Estimated by a model fitted to DFT

Q: What does ML-estimated HSE06 give for the Na_Hf-Fe_i pair in monoclinic HfO2 (P21/c) (remark: shallow levels aren't counted)?
A: The -1/-2 level, VBM-referenced is 3.27 eV.